Surrogate-model predictions for real and hypothetical materials (not simulated directly).

We ran ML-r2SCAN meta-GGA on BiWIrO6 (bismuth tungsten iridium oxide) (C2) and found that its total infrared intensity is 11331 km/mol.